Formula & Space group & System & Functional & Diffusion barrier [eV] \\
\hline
O8 Ta1 Tl1 V2 & #62 & Ta diffusing interstitially, ion charge: 1, path: the easiest & ML-r²SCAN on a learned potential's paths & 1.85 \\
Ge3 Na8 P6 Sr1 & #105 & V$_{Sr}$ migration, ion charge: 2, path: the easiest & ML-r²SCAN on a learned potential's paths & 1.42 \\
Cs4CaH4S & I4/m & Ca migration by the interstitial mechanism, charge: 1, path: the easiest & ML-r²SCAN on a learned potential's paths & 0.61 \\
Ga2Te3 & Fddd & Ga migration by the vacancy mechanism, charge: 3, path: the easiest & ML-HSE06 on a learned potential's paths & 0.85 \\